Source of all values: a machine-learned model estimating the named method's output, not calculations or measurements. Some random noise has been added.

ML-estimated r2SCAN+rVV10 puts the work of separation (relaxed separated slabs minus the joined interface, per unit area, with the impurity on its preferred side) for an interface holding 4.3 atoms/nm² of chlorine between Sn(100) and YB₆(111) (remark: this method has passed no lab check, and failed one on pairs that react) at about 0.7 J/m^2.
[ML-estimated r2SCAN] The interface segregation energy (referenced to the dopant inside the semiconductor, negative if the best interface site attracts it) for a single manganese interstitial at the junction of ScIn₃ (relaxed from COD 1539387) and Si(001) (remark: an idealized interface) is -1.08 eV.
Evaluating the interstitial trapping energy for one chlorine atom in an interstitial position attached to the vacancy-centred Be2V cluster in Si-I (remark: all defects neutral) with ML-estimated HSE06 gives 4.65 eV.
The ML-estimated r2SCAN best-site segregation energy for an interstitial lithium atom at the buried interface of Ti₂Pd₃ (relaxed from COD 1522188)-covered Si(001) (remark: an idealized interface) is about -0.50 eV.
Next is the gallium-on-Si substitution at the boundary between Si(001) and a film of Al₀.₆Ti₀.₄O₁.₇ (remark: an idealized interface; a learned potential made the glass), where ML-estimated r2SCAN puts the segregation energy (dopant energy at the best interface site minus that inside the semiconductor) at about 0.2 eV.
The relaxed work of separation for a film of Sr(111) on N-terminated Ta₂N(1̄21̄1) with 2.9e14 atoms/cm² of carbon at the interface (remark: this method has passed no lab check, and failed one on pairs that react), according to ML-estimated r2SCAN+rVV10, is 1.7 J/m^2.
ML-estimated r2SCAN puts the dopant segregation energy for indium occupying one Ge site where IrGe meets Ge(110) (remark: an idealized interface) at -1.0 eV.
